Machine-learning estimates, not calculations

{"compound": "Sc2O3", "space_group": "Ia-3", "system": "Co(i) with charge 0, bixbyite", "method": "ML-estimated HSE06", "migration barrier [eV]": 0.99}
{"compound": "alpha-Al2O3", "space_group": "R-3c", "system": "Si_Al substitution next to a Cu interstitial", "method": "ML-HSE06", "remark": "shallow levels aren't counted", "thermodynamic charge transition level (0/-2) from the valence band [eV]": 7.22}
{"compound": "silicon", "system": "extra, interstitial Cu atom next to a N_i interstitial", "method": "ML-estimated HSE06", "neutral binding energy [eV]": 1.65}
{"compound": "β-Ga2O3", "system": "Ge on the Ga sublattice and Cu substituting for Ga side by side", "method": "estimated HSE06", "remark": "shallow levels aren't counted", "ε(0/-1) referenced to the valence band edge [eV]": 2.45}
{"compound": "diamond", "system": "N_C substitutional defect and the Si_C substitutional defect side by side", "method": "ML-estimated HSE06", "remark": "shallow levels aren't counted", "location of ε(+1/0) above the valence band edge [eV]": 3.58}
{"compound": "3C-SiC", "system": "Cl_C-Li_i pair", "method": "ML-estimated HSE06", "reaction energy gain for Cl_C(+1) + Li_i(+1) + 2 e⁻ → Cl_C–Li_i(0) [eV]": 0.38}
{"compound": "o-HfO2", "space_group": "Pca21", "system": "Sc on Hf's site next to interstitial Cr", "method": "estimated HSE06", "remark": "shallow levels aren't counted", "location of ε(+3/+2) above the valence band edge [eV]": 1.51}
{"compound": "orthorhombic disilicon dinitride oxide", "system": "diffusion of interstitial vanadium, +1 charge state", "method": "ML-HSE06", "migration barrier [eV]": 0.5}
{"compound": "hexagonal La2O3", "system": "C on O's site next to Sr on La's site", "method": "ML-estimated HSE06", "remark": "shallow levels aren't counted", "0/-1 level, VBM-referenced [eV]": 3.22}
{"compound": "ZrO2", "space_group": "P21/c", "system": "migration of interstitial Co, monoclinic, charge 0", "method": "ML-r2SCAN", "kinetic barrier to long-range diffusion [eV]": 2.05}
{"compound": "Hf0.5Zr0.5O2 in hafnia's polar orthorhombic form, with Hf and Zr in alternate (001) planes", "system": "Si_Zr-Li_i pair", "method": "surrogate HSE06", "remark": "shallow levels aren't counted", "+1/-1 charge-state transition energy above the VBM [eV]": 4.85}
{"compound": "zinc-blende GaAs", "system": "Te on the As sublattice adjacent to substitutional Be on the Ga site", "method": "ML-estimated HSE06", "fixed-charge binding energy (q = 0) [eV]": 0.48}